Formula & Space group & Method & Remark & Result \\
\hline
Sc2Ni2GeB2AsRh6 & P1 & ML-r2SCAN & - & compression modulus 202 GPa \\
Zr$_2$(CN$_2$)F$_6$ & #127 & ML-r2SCAN & without LO-TO splitting & highest phonon wavenumber at q = 0 (without LO–TO splitting) 2264 cm^-1 \\